Machine-learning estimates, not calculations

estimated HSE06 run on β-Ga2O3 [C2/m], Li on Ga's site next to interstitial Ga finished: binding energy with the Fermi level at the host's own trapped hole's level = 1.38 eV
ML-HSE06 run on m-HfO2, Mo_Hf-H_i pair finished: binding energy for all-neutral constituents = 1.6 eV
ML-predicted HSE06 run on α-Al2O3, complex of silver substituting for aluminum and a calcium atom occupying an aluminum site finished: defect-pair binding energy for Ag_Al(+1) + Ca_Al(+1) → Ag_Al–Ca_Al(+2) = 0.56 eV
ML-estimated HSE06 run on α-quartz SiO2 [P3221], Sb on Si's site next to Sn on Si's site finished: binding energy (attraction positive) for Sb_Si(-1) + Sn_Si(0) → Sb_Si–Sn_Si(-1) = 0.6 eV
ML-predicted HSE06 run on Si-I, Mn_i defect as a nearest neighbour of Ag occupying one Si site finished: charge-conserving binding energy for Ag_Si(-1) + Mn_i(+1) → Ag_Si–Mn_i(0) = 1.86 eV
surrogate HSE06 run on wurtzite GaN, nearest-neighbor pair of interstitial Cr and the Ga vacancy finished: binding energy associated with v_Ga(0) + Cr_i(+2) → v_Ga–Cr_i(+2) = 3.78 eV
ML-estimated HSE06 run on 4H-SiC, Zn substituting for Si directly beside a single S atom replacing Si finished: fixed-charge binding energy (q = -2) = 0.5 eV